* Ba3P2O8(0001) deposited on germanium(110), coincidence cell 2: ML-r2SCAN+rVV10 shortest interfacial contact distance 3.50 angstrom
* platinum(111) deposited on indium phosphide (110): ML-r2SCAN+rVV10 shortest interfacial contact distance 2.23 angstrom
* Pm-3m Ni3Ge(111) on Fm-3m Cu(111), fit 4: ML-r2SCAN+rVV10 shortest interfacial contact distance 2.38 angstrom
* P63/mmc Lu(0001) on Fm-3m PbTe(110): ML-r2SCAN+rVV10 shortest interfacial contact distance 2.91 angstrom
* trinickel silicide (111) deposited on zinc(0001): ML-r2SCAN+rVV10 shortest interfacial contact distance 2.39 angstrom
* trinickel diselenide (10-11) deposited on YAg(111): ML-r2SCAN+rVV10 shortest interfacial contact distance 2.52 angstrom
* ScAlN2(010) [wurtzite (10-10)] deposited on Ba2ZnN2(101), coincidence cell 2: ML-r2SCAN+rVV10 shortest interfacial contact distance 2.22 angstrom
* Ta2Ni(211) deposited on palladium diselenide (001): ML-r2SCAN+rVV10 shortest interfacial contact distance 2.39 angstrom
* lithium nitride (11-20) deposited on strontium pyroniobate (010): ML-r2SCAN+rVV10 shortest interfacial contact distance 1.86 angstrom
* nickel titanate (0001) deposited on Si3Ge(112) [diamond structure (110)]: ML-r2SCAN+rVV10 shortest interfacial contact distance 1.72 angstrom
* hexagonal molybdenum ditelluride (0001) deposited on SrN6(011): ML-r2SCAN+rVV10 shortest interfacial contact distance 3.26 angstrom
* Fd-3m YRh2(100) on F-43m YNiSb(100): ML-r2SCAN+rVV10 shortest interfacial contact distance 2.40 angstrom
* Nb3Te(100) deposited on copper(111): ML-r2SCAN+rVV10 shortest interfacial contact distance 2.46 angstrom
* sodium chloride (100) deposited on strontium oxide (100): ML-r2SCAN+rVV10 shortest interfacial contact distance 2.46 angstrom
* C2/m ZnV2O6(10-1) on Fm-3m Cu(111), fit 2: ML-r2SCAN+rVV10 shortest interfacial contact distance 1.97 angstrom
* copper niobium selenide (110) deposited on BaAg2(011): ML-r2SCAN+rVV10 shortest interfacial contact distance 2.41 angstrom